Surrogate-model predictions

Within surrogate HSE06, Au(C)-H(Si) in 4H-carborundum (space group P6_3mc) (remark: shallow levels aren't counted) is found to have a transition level below conduction band (0/-1) of 1.81 eV.

Within ML-HSE06, Na(In)-O(i) in cubic indium sesquioxide (remark: shallow levels aren't counted) is found to have a transition level below conduction band (0/-1) of 0.95 eV.

Ga on In's site next to Mo on In's site in zinc-blende InP (space group F-43m) was studied in surrogate HSE06 (remark: shallow levels aren't counted), where its transition level below conduction band (+1/0) equals 0.22 eV.

Y on Zn's site next to interstitial Fe in wurtzite ZnO (space group P63mc) was studied in ML-estimated HSE06 (remark: shallow levels aren't counted), where its transition level below conduction band (+2/+1) equals 0.62 eV.